Estimates for ideal, clean interfaces

Formula & Theory & Remark & Work of separation [J/m²] \\
\hline
P2/c InNbO4(110) on I4/mmm Ba4As2O(001) & ML-estimated r²SCAN+rVV10 & - & 1.74 \\
Fm-3m ZrC(100) on R-3m LaCuO2(11-20) & ML-estimated r²SCAN+rVV10 & this method failed a lab check: work of separation & 1.26 \\
P63/mmc Ti2InN(0001) on I4/mmm BaO2(001) & ML-estimated r²SCAN+rVV10 & this method failed a lab check: work of separation & 6.57 \\
Fm-3m Al(110) on Pnma CaSnO3(001) & ML-estimated r²SCAN+rVV10 & this method failed a lab check: work of separation & 2.47 \\
Ca (111) (Fm-3m)/Nb3B4 (001) (Immm) junction & ML-estimated r²SCAN+rVV10 & - & 2.16 \\
Cr (110) (Im-3m)/Zr3Al3C5 (0001) (P63/mmc) junction & ML-estimated r²SCAN+rVV10 & - & 2.65 \\
PtSn2 (111) (Fm-3m)/KZnF3 (110) (Pm-3m) junction & ML-estimated r²SCAN+rVV10 & this method failed a lab check: work of separation & 0.43 \\
TbAs (100) (Fm-3m)/NiB (010) (Cmcm) junction & ML-estimated r²SCAN+rVV10 & - & 1.81 \\
Hf5Te4 (100) (I4/m)/YSi (010) (Cmcm) junction & ML-estimated r²SCAN+rVV10 & - & 0.74 \\
Ta (110) (Im-3m)/BaAgP (0001) (P63/mmc) junction & ML-estimated r²SCAN+rVV10 & this method failed a lab check: work of separation & 0.79 \\
Al (110) (Fm-3m)/TmOI (001) (P4/nmm) junction & ML-estimated r²SCAN+rVV10 & this method failed a lab check: work of separation & 0.37 \\
Mg (0001) (P63/mmc)/Nb3Sn (110) (Pm-3n) junction & ML-estimated r²SCAN+rVV10 & - & 2.52 \\
Cr (100) (Im-3m)/Co2Al9 (001) (P21/c) junction & ML-estimated r²SCAN+rVV10 & - & 3.2 \\
Im-3m V(110) on Pnma YAlO3(001) & ML-estimated r²SCAN+rVV10 & this method failed a lab check: work of separation & 2.34 \\
CoPt (100) (P4/mmm)/CsCuO (110) (Cmcm) junction & ML-estimated r²SCAN+rVV10 & this method failed a lab check: work of separation & 0.62 \\
rutile-type SiO2 (110) covered by Ti (0001) & ML-estimated r²SCAN+rVV10 & this method failed a lab check: a work of adhesion's change between two substrates & 2.5 \\
Pt2Si3 (0001) (P63/mmc)/CaZn2P2 (0001) (P-3m1) junction & ML-estimated r²SCAN+rVV10 & this method failed a lab check: work of separation & 1.94 \\
TaB (010) (Cmcm)/KTaO3 (110) (Pm-3m) junction & ML-estimated r²SCAN+rVV10 & this method failed a lab check: work of separation & 2.47 \\
Nb3Al2C (100) (P4132)/Nb3B2 (100) (P4/mbm) junction & ML-estimated r²SCAN+rVV10 & - & 4.29 \\
Ni3Si (110) (Pm-3m)/MgPd (100) (Pm-3m) junction & ML-estimated r²SCAN+rVV10 & - & 3.52 \\
Nb3Pt (110) (Pm-3n)/GeTe (110) (Fm-3m) junction & ML-estimated r²SCAN+rVV10 & this method failed a lab check: work of separation & 3.01 \\
Ra (110) (Im-3m)/TaO2 (110) (P42/mnm) junction & ML-estimated r²SCAN+rVV10 & - & 1.3 \\
YPO4 (100) covered by Pb (111) & ML-estimated r²SCAN+rVV10 & this method failed a lab check: a work of adhesion's change between two substrates & 0.44 \\
Al3Sc(111) on PtSi(011) (MnP structure) & ML-estimated r²SCAN+rVV10 & this method has passed no lab check, and failed one on pairs that react & 2.53 \\
As (0001) (R-3m)/MgSiN2 (100) (Pna21) junction & ML-estimated r²SCAN+rVV10 & this method failed a lab check: work of separation & 0.73 \\
Pt2Si3 (10-10) (P63/mmc)/HgCdO2 (11-1) (C2/m) junction & ML-estimated r²SCAN+rVV10 & this method failed a lab check: work of separation & 1.72 \\
Cu3TaS4 (110) (P-43m)/PbTe (110) (Fm-3m) junction & ML-estimated r²SCAN+rVV10 & - & 0.7 \\
Sr(001) on BN(110) (zinc blende structure) & ML-estimated r²SCAN+rVV10 & this method failed its lab check & 1.23 \\
Cu (111) (Fm-3m)/Te3SeO8 (001) (P-1) junction & ML-estimated r²SCAN+rVV10 & this method failed a lab check: work of separation & 0.45 \\
Pm-3m SrHg(111) on P-6m2 WC(11-20) & ML-estimated r²SCAN+rVV10 & - & 2.52 \\
Ir (110) (Fm-3m)/ZrSe2 (0001) (P-3m1) junction & ML-estimated r²SCAN+rVV10 & this method failed a lab check: work of separation & 1.64 \\
Ti-terminated Ti2AlN (0001) covered by Sb (0001) & ML-estimated r²SCAN+rVV10 & this method has passed no lab check, and failed one on pairs that react & 2.84 \\